Neural-network predictions (not simulated directly)

ML-DFT-r2SCAN gives orthorhombic Ag1 Si3 Sr2 in Imm2, No. 44 a shear modulus of 43 GPa. ML-DFT-r2SCAN predicts that trigonal Hf2 Rh3 Sc1 Zn1 in P3m1, No. 156 has a bulk modulus of 158 GPa. ML-r2SCAN+rVV10 gives bilayer VRuTe4 (remark: this method failed a lab check) a work of separation of 0.38 J/m². ML-DFT-HSE06 predicts that orthorhombic Ga2 N13 Ta3 Zn9 (0 0 1) in Pbca, No. 61 (from the bulk band edges) has an ionization potential of 5.9 eV. ML-DFT-r2SCAN predicts that cubic As3 Nb4 (1 1 0) in I-43d, No. 220 has a work function of 3.8 eV. ML-DFT-HSE06 gives orthorhombic In1 Mg3 N3 (1 1 0) in Pnma, No. 62 (from the bulk band edges) an ionization potential of 4.8 eV. ML-DFT-r2SCAN gives orthorhombic Ca1 O4 Si1 Zn1 in C222, No. 21 a bulk modulus of 107 GPa. ML-r2SCAN+rVV10 predicts that the HfTiTe4 homobilayer (remark: this method failed a lab check) has a work of separation of 0.34 J/m².